Machine-learning estimates, not calculations

Crystal & Symmetry & System & Theory & Migration barrier [eV] \\
\hline
SiC & F$\bar{4}$3m, No. 216 & $\mathrm{V_{Si}}$-mediated $\mathrm{Cd_{Si}}$ diffusion, 3C, q=+2 & ML-predicted r²SCAN & 4.9 \\